These calculated values have been blurred a little, so none is exact.

Using approximate r²SCAN, we find that the (−/2−) CTL above the VBM for a beryllium-for-gallium substitution next to a cadmium-for-gallium substitution (Be_Ga–Cd_Ga) in alpha-gallium nitride is 0.44 eV.
For the (−/3−) CTL above the VBM of a strontium-for-hafnium substitution next to a hydrogen interstitial defect (Sr_Hf–H_i) in monoclinic hafnium oxide, approximate PBE0 yields 4.93 eV.
For C on Si's site next to Si on C's site in 4H-SiC (P63mc), the approximate HSE06 (+/0) CTL above the VBM is about 0.54 eV.
If you need the (−/2−) CTL above the VBM for C on N's site next to C on N's site in BN (F-43m), approximate PBE0 gives about 3.1 eV.
Result for a magnesium-for-silicon substitution next to a scandium-for-silicon substitution (Mg_Si–Sc_Si) in 4H-silicon carbide, approximate HSE06 level, (−/2−) CTL above the VBM: about 0.80 eV.
Our approximate PBE0 estimate of the (0/2−) CTL above the VBM for a calcium-for-lanthanum substitution next to a hydrogen interstitial defect (Ca_La–H_i) in rhombohedral lanthanum aluminate (R-3c) is about 5.19 eV.
In this work, the (0/−) CTL above the VBM for Ca on Al's site next to Zr on Al's site in wurtzite AlN (P63mc) at the approximate HSE06 level is about 5.1 eV.
Going by approximate HSE06, the (−/3−) CTL above the VBM for Ge on La's site next to interstitial O in hexagonal La2O3 (P-3m1) (remark: the host may rearrange around Ge_La–O_i(-3)) should be about 3.2 eV.
